Rough figures, taken from calculations and perturbed at random.

In approximate dielectric-dependent hybrid with spin–orbit coupling, the Ev(β-Al0.25In0.25Ga1.5O3) - Ev(β-Al0.25Ga1.75O3) associated with the interface of β-Al0.25In0.25Ga1.5O3 with β-Ga1.75Al0.25O3 grown on β-Al0.25In0.25Ga1.5O3(001) (remark: this method failed a lab check: barrier for holes) is about -0.13 eV.
Note that the approximate r2SCAN dopant segregation energy (interface minus Si bulk) for boron substituted for germanium or silicon at the interface of Si0.5Ge0.5 grown on Si(001) (2D concentration of 1.69×10¹⁴ atoms per cm²) (remark: the alloy is an ordered stand-in) is about -0.16 eV.
The approximate HSE06 result for the (−/3−) charge transition level above the VBM of a Ta substitutional on Hf (TaHf) in ferroelectric orthorhombic HfO2 (remark: some electrons of Ta_Hf(-3) may be the host's own) is about 5.41 eV.
For reference, the approximate r2SCAN segregation energy from bulk In0.5Al0.5As for Si in place of Al or In at the interface of In0.5Al0.5As on InP(001) (0.72×10¹⁴ per cm²) is about -0.2 eV.
The approximate r2SCAN+rVV10 with HSE06 band edges result for the Ev(MoS2) - Ev(YTaO4) of hexagonal MoS2(0001) on an YTaO4(001) substrate is 2.57 eV.
The approximate r2SCAN+rVV10 with HSE06 band edges result for the Ev(MgV2O6) - Ev(RbSmO2) of MgV2O6(001) on a RbSmO2(0001) substrate (remark: 4f levels left out) is about -3.0 eV.
Our approximate r2SCAN with hybrid band edges estimate of the valence band offset (barrier for holes) for a-Si0.8Hf0.2O2 deposited on Si (remark: a learned potential made the glass; this method failed its lab check) is about 4.48 eV.
In the case of a defect pair of an Al substitutional on Zr and a C substitutional on O (AlZr–CO) in monoclinic ordered Hf0.5Zr0.5O2 (Pc, alloy in an ordered configuration), the metastable acceptor ionization energy (0/−) from approximate r2SCAN is 3.36 eV.
